# Neural-network predictions for known or invented materials (not simulated directly)

Q: What does ML-r2SCAN+rVV10 with HSE06 band edges give for R-3m Cs2O(0001) on F-43m BN(110)?
A: The conduction-band offset (Cs2O minus BN) is 0.44 eV.